compound & symmetry & method & opaque-surface solar absorptance α_sol [%] \\
\hline
TiCo5Al2 & Immm & ML-r²SCAN & 43 \\